Surrogate-model predictions

Q: What does surrogate HSE06 give for mobile interstitial Cu in charge state +2 in silicon?
A: The migration barrier is 0.27 eV.

Task: estimate the ML-predicted r2SCAN result for interstitial Ta atoms, q = +1 in Sc2O3 (bixbyite).
Answer: migration barrier 2.29 eV